Estimates, from a fitted model

Columns: ML-estimated elastic constant C12 [GPa]; ML-estimated energy of formation [eV per atom]; ML-estimated compression modulus [GPa]; ML-estimated highest phonon frequency ω_max [THz]; ML-estimated room-temperature thermal conductivity [W m⁻¹ K⁻¹]
Ti₀.₉₄₂Fe₁.₇₁₁₈Co₀.₁₉₀₂Mo₀.₁₅₆ is 105 -0.26 190 11.2 10.4
SmSeCl is 34.3 -2.36 56 6.97 1.34
Zn₃Al₂Ge₃O₁₂ is 124 -2.36 172 26.5 4.11
As₀.₇Pd₀.₃ is 62 -0.33 121 8.14 8.7
Ni(HSe)₂ is 34.1 -0.22 29.5 58.9 3.61
Zn₂SiS₄ is 39.5 -0.97 60 16.1 3.13
Dy2CoMg4Sn2 is 37.0 -0.45 60 8.33 10.4
Be₃Fe₂Si₃O₁₂ is 107 -2.75 166 33.1 8.9
HoNi₂Te₂C is 46.0 -0.51 69 19.5 4.33
F₂Te is 20.7 -1.66 26.2 14.5 1.89
Al0.72Co6.32Sn0.08W0.88 is 167 -0.09 209 9.43 17.2
Mo3Ga4 is 113 -0.17 162 9.45 6.4
VGaO4 is 93 -2.29 111 29.7 3.86
Y2SeO2 is 78 -3.57 114 13.3 8.2
Al₂Cd₃Ge₃O₁₂ garnet is 112 -2.20 162 26.5 3.79
PrAgS₂ is 53 -1.55 65 8.30 1.02